ML estimates for real and hypothetical materials (not calculations):

Formula & Symmetry & Case & Method & Remark & Result \\
\hline
amorphous Zn14Hf10Te76 & - & - & ML-r2SCAN+rVV10 & a learned potential made the glass & Young's modulus 24.5 GPa \\
Zn$_{0.56}$As$_{0.44}$ glass & - & - & ML-r2SCAN+rVV10 & a learned potential made the glass & Young's modulus 53 GPa \\
BaCdPd4Br8 & Pmm2 & - & ML-r2SCAN+rVV10 & - & shear modulus 9.4 GPa \\
TiMn6P4 & P-6m2 & - & ML-r²SCAN & - & plasma frequency 1.75 eV \\
amorphous Zr78O22 oxide & - & - & ML-r2SCAN with HSE06's shift & a learned potential made the glass; this method failed a lab check & predicted Tauc gap 5.08 eV \\
PbS (110) (Fm-3m)/TmNiSb (100) (F-43m) heterojunction, coincidence cell 2 & - & - & ML-r2SCAN+rVV10 with HSE06 band edges & 4f levels left out & valence offset (film less substrate) -0.82 eV \\
calcium zinc oxide CaZnO$_{2}$ & No. 123 & Ca diffusion via vacancies, ion charge: 2, path: the easiest & ML-r2SCAN on a learned potential's paths & - & migration barrier 1.14 eV \\
nickel iron oxide Ni$_{3}$Fe$_{2}$O$_{8}$ & No. 12 & - & ML-HSE06 & - & predicted band gap 0.85 eV \\